Properties predicted by machine learning for known or invented materials

[ML-r²SCAN] CuZr₅As₃ (213̄0) surface (space group P6₃/mcm): surface energy = 1.59 J/m²